Compound  Space group  Case  Method  Remark  Result
Mn3Ge4  C2/m  -  ML-DFT (r2SCAN)  -  heat of formation 0.0 eV atom⁻¹
InP0.9375Sb0.0625/In0.875Al0.125As0.5P0.5 on InP0.9375Sb0.0625(110)  -  -  ML-HSE06 with spin–orbit coupling  this method failed a lab check  conduction band lineup (second layer measured from the first layer) 0.0 eV
amorphous Si36Se64  -  -  ML-DFT (r2SCAN)  a learned potential made the glass  total dielectric constant (electronic + ionic) 6.0
PtGe contact to AlAs(110)  -  -  ML-DFT (r2SCAN)  -  interfacial energy σ 0.6 J/m^2
amorphous Al1Te0.6N0.6 on GaN  -  -  ML-r2SCAN with hybrid band edges  a learned potential made the glass; this method failed a lab check  conduction band offset (CBO, the insulator minus the semiconductor) 1.1 eV
MnMg2O4  Fd-3m  at 300 K  ML-r2SCAN+U  -  isotope-pure lattice thermal conductivity (LTC) 28 W/m·K
junction between SrSnO<sub>3</sub> and Ag<sub>0.5</sub>Na<sub>0.5</sub>TaO<sub>3</sub> (substrate: La<sub>0.5</sub>Y<sub>0.5</sub>Ga<sub>0.25</sub>Sc<sub>0.75</sub>O<sub>3</sub>(001))  -  -  an ML model of a dielectric-dependent hybrid with spin–orbit coupling  this method failed a lab check  valence band lineup (first layer measured from the second layer) -1.1 eV
Cu<sub>5</sub>TaTi<sub>4</sub>  P4/mmm, #123  -  ML-DFT (r2SCAN)  -  modulus of rigidity 52 GPa
amorphous Sn54Pb42In4 oxide  -  -  ML-r2SCAN+rVV10  a learned potential made the glass  volumetric mass density 7.2 g/cm³
Fe<sub>4</sub>ZrP<sub>4</sub>NO<sub>20</sub>  P-3, #147  -  ML-r2SCAN+U, with HSE06's ε∞  -  static relative permittivity 11
BS2  P21/c  F on S's site  ML-r2SCAN+rVV10 with HSE06 band edges  further charges may be stable  (-/0) thermodynamic transition level above the valence band edge 1.6 eV
non-crystalline Zr–Zn–P–Ca–O (18 at.% Zr, 10.7 at.% Zn, 5.5 at.% P, 2.6 at.% Ca and 63.2 at.% O)  -  -  ML-DFT (r2SCAN)  a learned potential made the glass  total dielectric constant (electronic + ionic) 16